Surrogate-model predictions

crystal & theory & remark & work of separation (WoS) [J/m^2] \\
\hline
indium monoselenide (0001) [P6$_3$/mmc] on bismuth oxyselenide (112) [I4/mmm] & estimated r2SCAN+rVV10 & - & 0.32 \\
I4/mcm Co2B(110) on Pm-3m LaSn3(100) & estimated r2SCAN+rVV10 & - & 3.74 \\
P4/nmm WO3(001) on R-3m CaCN2(01-12) & estimated r2SCAN+rVV10 & - & 0.49 \\
indium antimonide (100) [F-43m] on barium titanate (100) [Amm2] & estimated r2SCAN+rVV10 & - & 0.72 \\
titanium(0001) [P6$_3$/mmc] on zirconium monotelluride (10-11) [P-6m2] & estimated r2SCAN+rVV10 & - & 3.22 \\
LuRh$_2$(110) [Fd-3m] on HZO(001) [P2$_1$] [ferroelectric hafnia (100)] & estimated r2SCAN+rVV10 & this method failed a lab check: work of separation & 2.42 \\
ditungsten carbide (010) [Pbcn] on Zr$_5$Te$_6$(10-11) [P-3m1] & estimated r2SCAN+rVV10 & - & 2.59 \\
magnesium germanium phosphide (001) [I-42d] on germanium telluride (100) [Fm-3m] & estimated r2SCAN+rVV10 & - & 0.82 \\
Cs$_2$Se$_3$(110) [Cmc2$_1$] on germanium(100) [Fd-3m] & estimated r2SCAN+rVV10 & - & 0.69 \\
potassium iodide (110) [Fm-3m] on hafnium oxide (100) [Pca2$_1$] & estimated r2SCAN+rVV10 & - & 0.42 \\
PaAs$_2$(001) [P4/nmm] on MnIr(101) [P4/mmm] & estimated r2SCAN+rVV10 & - & 2.75 \\
zinc sulfide (10-10) [P6$_3$mc] on BiCuS$_2$(001) [Pnma] & estimated r2SCAN+rVV10 & - & 0.59 \\
Mo$_3$Ga(111) [Pm-3n] on Ti$_2$Se(110) [Pnnm] & estimated r2SCAN+rVV10 & - & 4.15 \\
tetrapalladium sulfide (100) [P-42$_1$c] on Ba$_3$As$_2$O$_8$(0001) [R-3m] & estimated r2SCAN+rVV10 & this method failed a lab check: work of separation & 0.98 \\
Nb$_4$O$_5$(100) [P4$_2$/nmc] on PaAs(100) [Fm-3m] & estimated r2SCAN+rVV10 & - & 2.82 \\
PdCoO$_2$(01-12) [R-3m] on zirconium tritelluride (001) [P2$_1$/m] & estimated r2SCAN+rVV10 & - & 0.75 \\
Im-3m Na(110) on F-43m GaP(100) & estimated r2SCAN+rVV10 & this method failed a lab check: work of separation & 1.47 \\
tantalum monoboride (010) [Cmcm] on Ca$_4$As$_2$O(001) [I4/mmm] & estimated r2SCAN+rVV10 & this method failed a lab check: work of separation & 1.85 \\
Cmcm NiB(010) on P4/mbm V3B2(100) & estimated r2SCAN+rVV10 & - & 5.03 \\
Nb$_5$Te$_4$(110) [I4/m] on lead sulfide (100) [Fm-3m] & estimated r2SCAN+rVV10 & this method failed a lab check: work of separation & 0.39 \\
AuZn(100) [Pm-3m] on PdGa(100) [P2$_1$3] & estimated r2SCAN+rVV10 & - & 2.36 \\
indium(001) [I4/mmm] on Ba$_2$ZnBi$_2$(010) [Ibam] & estimated r2SCAN+rVV10 & this method failed a lab check: work of separation & 0.8 \\
InGaAs$_2$(001) [P-4m2] [zincblende (100)] on lanthanum fluorosulfide (001) [P4/nmm] & estimated r2SCAN+rVV10 & - & 0.93 \\
ZrPtGe(100) [Pnma] on Pt$_3$Ge$_2$(001) [Pnma] & estimated r2SCAN+rVV10 & - & 3.38 \\
Ti$_3$InN(100) [Pm-3m] on trimolybdenum silicide (110) [Pm-3n] & estimated r2SCAN+rVV10 & - & 4.15 \\
La$_2$BiO$_2$(101) [I4/mmm] on palladium ditelluride (0001) [P-3m1] & estimated r2SCAN+rVV10 & - & 0.92 \\
cesium(110) [Im-3m] on pentamolybdenum trisilicide (101) [I4/mcm] & estimated r2SCAN+rVV10 & - & 0.98 \\
P63/mmc PtSb(10-10) on R-3m RbSmS2(0001) & estimated r2SCAN+rVV10 & this method failed a lab check: work of separation & 0.29 \\
P-3m1 Ti2O(01-11) on I-42d MgGeP2(001) & estimated r2SCAN+rVV10 & this method failed a lab check: work of separation & 2.24 \\
nickel arsenide (10-10) [P6$_3$/mmc] on YPt$_3$(111) [Pm-3m] & estimated r2SCAN+rVV10 & - & 2.59 \\
Fd-3m LuRh2(111) on Fm-3m CoSi2(111) & estimated r2SCAN+rVV10 & - & 4.36 \\
Pm-3m ThRh3(111) on P-6m2 WC(10-10) & estimated r2SCAN+rVV10 & - & 4.2 \\